Machine-learning estimates for materials that may not exist (not first-principles results).

Pt(100)/Ba3As2O8(0001) interface by ML-r2SCAN+rVV10 with HSE06 band edges (remark: this method failed a lab check) → n-type SBH 3.27 eV
Fm-3m YB12(100) on Fd-3m MgIn2S4(100) by ML-r2SCAN+rVV10 with HSE06 band edges (remark: this method failed a lab check) → n-type SBH 0.37 eV
InTe(100)/Lu2O3(110) interface by ML-r2SCAN+rVV10 with HSE06 band edges (remark: this method failed a lab check) → n-type SBH 2.55 eV
Ru(10-11)/BaH2(100) interface by ML-r2SCAN+rVV10 with HSE06 band edges (remark: this method failed a lab check) → n-type SBH 1.22 eV
I4/mmm HfH2(112) on Fm-3m NaCl(100) by ML-r2SCAN+rVV10 with HSE06 band edges (remark: this method failed a lab check) → n-type SBH 1.12 eV
Ag(100)/LaRhO3(001) interface by ML-r2SCAN+rVV10 with HSE06 band edges (remark: this method failed a lab check) → n-type SBH 0.96 eV
ScAs(100)/SiC(110) (F-43m) interface, fit 4 by ML-r2SCAN+rVV10 with HSE06 band edges (remark: this method failed a lab check) → n-type SBH 0.58 eV
CuS(0001)/CuInS2(101) interface by ML-r2SCAN+rVV10 with HSE06 band edges (remark: this method failed a lab check) → n-type SBH 0.22 eV
NiAl(110)/PbBr2(001) interface by ML-r2SCAN+rVV10 with HSE06 band edges (remark: this method failed a lab check) → n-type SBH 1.04 eV
Pt2Si(100)/K3Sb(0001) interface, fit 4 by ML-r2SCAN+rVV10 with HSE06 band edges (remark: this method failed a lab check) → n-type SBH 0.11 eV
YPd3(110)/Ba2ZnN2(001) interface by ML-r2SCAN+rVV10 with HSE06 band edges (remark: this method failed a lab check) → n-type SBH 0.29 eV
Pnnm CrB4(101) on Pnma SrI2(100) by ML-r2SCAN+rVV10 with HSE06 band edges (remark: this method failed a lab check) → n-type SBH 2.37 eV
Re(10-11)/LaRhO3(110) interface by ML-r2SCAN+rVV10 with HSE06 band edges (remark: this method failed a lab check) → n-type SBH 0.71 eV
Pm-3m NbRh3(111) on P-3m1 Ge2As2Te5(0001) by ML-r2SCAN+rVV10 with HSE06 band edges (remark: this method failed a lab check) → n-type SBH 0.02 eV
Nb2AlC(0001)/trigonal La2O3(01-11) interface by ML-r2SCAN+rVV10 with HSE06 band edges (remark: this method failed a lab check) → n-type SBH 1.11 eV
I4/mcm Zr2Si(101) on Fm-3m SrTe(100) by ML-r2SCAN+rVV10 with HSE06 band edges (remark: this method failed a lab check) → n-type SBH 0.37 eV
PrCd(100)/monoclinic ZrO2(110) interface by ML-r2SCAN+rVV10 with HSE06 band edges (remark: this method failed a lab check; 4f levels left out) → n-type SBH 0.63 eV
PtCoO2(0001)/trigonal Si3N4(10-10) interface, fit 2 by ML-r2SCAN+rVV10 with HSE06 band edges (remark: this method failed a lab check) → n-type SBH 4.36 eV
ZrW2(110)/Ag2BaSnS4(001) interface by ML-r2SCAN+rVV10 with HSE06 band edges (remark: this method failed a lab check) → n-type SBH 0.81 eV
ZrSi2(010)/SrSiO3(11-1) interface by ML-r2SCAN+rVV10 with HSE06 band edges (remark: this method failed a lab check) → n-type SBH 1.37 eV
Au(110)/KLaO2(0001) interface, fit 4 by ML-r2SCAN+rVV10 with HSE06 band edges (remark: this method failed a lab check) → n-type SBH 4.45 eV
Li(110)/Cu2SiSe3(010) interface by ML-r2SCAN+rVV10 with HSE06 band edges (remark: this method failed a lab check) → n-type SBH 0.15 eV
Bi(0001)/SnO2(100) interface, fit 2 by ML-r2SCAN+rVV10 with HSE06 band edges (remark: this method failed a lab check) → n-type SBH -0.43 eV
NdSb(100)/Nb2O5(100) interface by ML-r2SCAN+rVV10 with HSE06 band edges (remark: this method failed a lab check; 4f levels left out) → n-type SBH 0.20 eV
Ru(0001)/V2O5(001) interface by ML-r2SCAN+rVV10 with HSE06 band edges (remark: this method failed a lab check) → n-type SBH 0.27 eV
VH2(111)/PdS(001) interface by ML-r2SCAN+rVV10 with HSE06 band edges (remark: this method failed a lab check) → n-type SBH -0.04 eV
P6/mmm ThNi2(10-10) on F-43m GaAs(110) by ML-r2SCAN+rVV10 with HSE06 band edges (remark: this method failed a lab check) → n-type SBH 0.66 eV
PtSi(101)/Cu2ZnGeS4(001) interface by ML-r2SCAN+rVV10 with HSE06 band edges (remark: this method failed a lab check) → n-type SBH 0.75 eV
Fm-3m Ag(111) on P21/c NdCuS2(001) by ML-r2SCAN+rVV10 with HSE06 band edges (remark: this method failed a lab check; 4f levels left out) → n-type SBH 0.70 eV
TaB(010)/ScPtSb(110) interface by ML-r2SCAN+rVV10 with HSE06 band edges (remark: this method failed a lab check) → n-type SBH 0.84 eV
Cmcm FeAl6(111) on P4/nmm PbBrF(001) by ML-r2SCAN+rVV10 with HSE06 band edges (remark: this method failed a lab check) → n-type SBH 0.28 eV
cubic NbN(100)/CsBr(110) interface, fit 2 by ML-r2SCAN+rVV10 with HSE06 band edges (remark: this method failed a lab check) → n-type SBH 1.46 eV